Machine-learning estimates, not calculations

surrogate r2SCAN+rVV10 gives cubic VRh3(100) on cubic Cu(111) a work of interfacial separation of 4.06 J/m^2.
surrogate r2SCAN+rVV10 predicts that rhombohedral Bi(0001) on tetragonal CdAs2(100) (remark: this method failed a lab check: work of separation) has a work of interfacial separation of 0.58 J/m^2.
surrogate r2SCAN+rVV10 gives monoclinic HfTe3(001) on orthorhombic FeP2(101) (remark: this method failed a lab check: work of separation) a work of interfacial separation of 0.89 J/m^2.
surrogate r2SCAN+rVV10 gives hexagonal BN(0001) on tetragonal PdS(001) a work of interfacial separation of 0.42 J/m^2.
surrogate r2SCAN+rVV10 predicts that hexagonal Ru7B3(11-20) on tetragonal SnO2(110) (remark: this method failed a lab check: work of separation) has a work of interfacial separation of 2.04 J/m^2.
surrogate r2SCAN+rVV10 predicts that cubic LiZn(110) on tetragonal CrO2(100) has a work of interfacial separation of 2.7 J/m^2.
surrogate r2SCAN+rVV10 predicts that tetragonal TmOI(001) on orthorhombic CoAsS(010) has a work of interfacial separation of 0.53 J/m^2.
surrogate r2SCAN+rVV10 predicts that Be(0001) bonded to ZnF2(110) (remark: this method failed a lab check: a work of adhesion's change between two substrates) has a work of separation (WoS) of 0.69 J/m^2.
surrogate r2SCAN+rVV10 gives rhombohedral CaCN2(11-20) on cubic ThNiSn(110) a work of interfacial separation of 1.42 J/m^2.
surrogate r2SCAN+rVV10 gives Pm-3m Cu3Au(100) on Im-3m Li(110) a work of interfacial separation of 2.27 J/m^2.
surrogate r2SCAN+rVV10 predicts that Ag(001) bonded to Zr-terminated ZrB2(0001) (remark: this method has passed no lab check, and failed one on pairs that react) has a work of separation (WoS) of 3.29 J/m^2.
surrogate r2SCAN+rVV10 gives orthorhombic Ni2Ge(100) on monoclinic TaSb2(20-1) a work of interfacial separation of 2.02 J/m^2.
surrogate r2SCAN+rVV10 gives Ce(001) on Mo2N(100) (anti-anatase structure) (remark: this method has passed no lab check, and failed one on pairs that react) a work of separation (WoS) of 3.24 J/m^2.
surrogate r2SCAN+rVV10 predicts that tetragonal Zr5Te4(110) on monoclinic ZrO2(110) (remark: this method failed a lab check: work of separation) has a work of interfacial separation of 1.18 J/m^2.
surrogate r2SCAN+rVV10 gives hexagonal MnSb(10-10) on tetragonal BaSrTi2O6(100) [perovskite (110)] (remark: this method failed a lab check: work of separation) a work of interfacial separation of 1 J/m^2.
surrogate r2SCAN+rVV10 predicts that hexagonal Nb4AlC3(0001) on orthorhombic YScO3(100) (remark: this method failed a lab check: work of separation) has a work of interfacial separation of 2.13 J/m^2.
surrogate r2SCAN+rVV10 gives Pnma Mg2SiO4(010) on Pnma SrCaSn(100) a work of interfacial separation of 1.56 J/m^2.
surrogate r2SCAN+rVV10 predicts that cubic ZrRu(110) on orthorhombic SrNbO3(100) has a work of interfacial separation of 2.67 J/m^2.
surrogate r2SCAN+rVV10 predicts that cubic GaAs(100) on orthorhombic SiSe2(110) has a work of interfacial separation of 0.34 J/m^2.
surrogate r2SCAN+rVV10 predicts that cubic NdCd(100) on cubic Li(100) has a work of interfacial separation of 1.41 J/m^2.
surrogate r2SCAN+rVV10 predicts that I4/m Ti4O5(101) on C2/m SrBi2O4(100) (remark: this method failed a lab check: work of separation) has a work of interfacial separation of 1.78 J/m^2.
surrogate r2SCAN+rVV10 gives hexagonal Mg(10-11) on rhombohedral RbErO2(0001) (remark: this method failed a lab check: work of separation) a work of interfacial separation of 0.24 J/m^2.
surrogate r2SCAN+rVV10 gives cubic SrMg(110) on cubic Ta(100) a work of interfacial separation of 2 J/m^2.
surrogate r2SCAN+rVV10 predicts that tetragonal SrTiN2(001) on trigonal Si3N4(10-10) has a work of interfacial separation of 2.29 J/m^2.
surrogate r2SCAN+rVV10 predicts that orthorhombic PtSi(100) on orthorhombic NbB(001) has a work of interfacial separation of 3.73 J/m^2.
surrogate r2SCAN+rVV10 gives I4/mcm Ta2Ni(101) on I-42d CuGaS2(101) (remark: this method failed a lab check: work of separation) a work of interfacial separation of 2.88 J/m^2.
surrogate r2SCAN+rVV10 predicts that cubic NdB6(111) on trigonal CaMg2As2(0001) (remark: this method failed a lab check: work of separation) has a work of interfacial separation of 0.76 J/m^2.
surrogate r2SCAN+rVV10 predicts that SiC(100) (F-43m) on cubic HfPdSn(110) has a work of interfacial separation of 4.3 J/m^2.
surrogate r2SCAN+rVV10 predicts that Fm-3m SrF2(110) on Pm-3m KMgF3(100) has a work of interfacial separation of 1.05 J/m^2.
surrogate r2SCAN+rVV10 gives orthorhombic ZrGe2(010) on rhombohedral BiFeO3(11-20) (remark: this method failed a lab check: work of separation) a work of interfacial separation of 2.75 J/m^2.
surrogate r2SCAN+rVV10 predicts that hexagonal BaAgSb(11-20) on trigonal CaMg2Bi2(0001) has a work of interfacial separation of 0.92 J/m^2.
surrogate r2SCAN+rVV10 predicts that orthorhombic Hf3AlN(010) on orthorhombic ZnCl2(010) (remark: this method failed a lab check: work of separation) has a work of interfacial separation of 2.08 J/m^2.